Compound; Space group; System; Functional; Remark; Result
MgAs4; P41212; Ge on As's site; ML-HSE06; further charges may be stable; (0/−1) acceptor level above the valence band 0.2 eV
V6O; Fddd; (012) slab; ML-r²SCAN; -; E_surf 2.7 J m-2
Sr (111) coating on ZrC (110) (rock salt structure); -; -; ML-r²SCAN+rVV10; this method failed a lab check; ideal work of separation (W_sep) 2.4 J m-2
ZnTa2O6; P42/mnm; W on Ta's site; ML-r²SCAN with HSE06 band edges; further charges may be stable; (+1/0) donor level above the valence band 3.2 eV
junction between In0.625Ga0.375As0.6875P0.3125 and InAs0.25P0.75, coherently strained to (001)-oriented InP; -; -; ML-HSE06 + spin-orbit coupling; this method failed a lab check; ΔE_v (first layer relative to the second layer) 0.2 eV
Ca5MgTe6; C2/m; fluorine atom occupying a tellurium lattice site, in the growth that favours it most; ML-r²SCAN+rVV10 with HSE06 band edges; further charges may be stable; defect formation energy at mid-gap 1.3 eV
glassy Fe59Ti26P15; -; -; ML-r²SCAN; a learned potential made the glass; mass density 6.4 g/cm³
ZnMgW2Sc3; Pc; -; ML-r²SCAN; -; estimated E_g 0.0 eV
tetragonal AgAuF4 (100) contacted by tetragonal Mo3B2 (110); -; -; ML-r²SCAN+rVV10 with HSE06 band edges; this method failed a lab check; n-SBH 1.1 eV
hexagonal NbAu2 (11-20)/tetragonal MgSiAs2 (100) junction; -; -; ML-r²SCAN+rVV10; this method failed a lab check; separation work 2.2 J m-2
Pd8Zn2Bi; C2/m; (001) slab; an ML model of the study of adsorption in HSE06+D4 (starting from r²SCAN's structures); -; HSE06-D4 adsorption energy of OH 0.6 eV
amorphous ZrO2 with a largely disordered BeIr metal gate, with 4.5 interfacial O atoms per nm²; -; -; ML-r²SCAN; "a learned potential made the glass; this method failed a lab check"; effective workfunction Φ_eff 4.4 eV